Predictions of a model fitted to DFT for real and hypothetical materials (not first-principles results).

| crystal | space group | case | functional | remark | result |
|---|---|---|---|---|---|
| Zn2GeSnP4 (101) | I-4, tetragonal | - | ML-r²SCAN+rVV10 | - | E_surf 1.05 J m-2 |
| IrSn/gallium antimonide (100) interface | - | - | ML-r²SCAN | - | interface energy per unit area 0.57 J m-2 |
| NbGa3/boron arsenide (110) interface | - | - | ML-r²SCAN | - | interface energy per unit area 1.47 J m-2 |
| YRh5 on Ga2AsP(001) | - | - | ML-r²SCAN with HSE06 band edges | this method failed a lab check | Schottky barrier to the conduction band 1.00 eV |
| a-SiO2/a-HfO2 (oxide layer: 50% Ga + 50% Tm, 3.6×10¹⁴ cations/cm²) | - | - | ML-r²SCAN | a learned potential made the glass; this method failed a lab check; the HfO2 is largely crystalline | threshold voltage shift -0.078 V |
| melt-quenched amorphous InGeAs (atomic ratio In:Ge:As = 41:36:23) | - | - | ML-r²SCAN+rVV10 | a learned potential made the glass | energy of formation ΔEf -0.05 eV per atom |
| thorium dinitride | I4/mmm, tetragonal | - | ML-r²SCAN, quasi-harmonic to first order | - | mean linear thermal expansion coefficient at 300 K from r2SCAN 9.6 10⁻⁶/K |
| La7O7(O2)4 | Cm | - | ML-r²SCAN | - | effective mass (holes) 6.0 m_e |
| CdC4As2H4Cl2 | C2/m, monoclinic | - | ML-r²SCAN+rVV10 | - | effective mass (holes) 1.34 m_e |
| Co2IrSi | I-4m2, tetragonal | - | ML-r²SCAN | - | incompressibility 243 GPa |
| LaP2Cd | Fm-3m, cubic | neutral phosphorus vacancy defect, P-rich chemical potentials | ML-r²SCAN | - | energy of formation -0.30 eV |
| LuGa3 | P63/mmc, hexagonal | - | ML-r²SCAN | - | ΔEf -0.49 eV per atom |
| melt-quenched amorphous GaGeTe (atomic ratio Ga:Ge:Te = 23:29:48) | - | - | an ML model of a learned potential | - | mass density 5.18 g cm⁻³ |
| SrPt2Ga | R-3m, rhombohedral | - | ML-GGA-PBEsol | - | incompressibility 96 GPa |
| amorphous Ag14Se63As23 | - | - | ML-r²SCAN+rVV10 | a learned potential made the glass | energy of formation ΔEf 0.01 eV per atom |
| Sc2VO5 | Cmcm | - | ML-r²SCAN+U | - | ΔEf -3.35 eV per atom |